Estimates for ideal, clean interfaces

compound, method, W_sep [J m-2]
PtTe₂(0001)/ScRh₃(111) stack, ML-predicted r2SCAN+rVV10, 2.04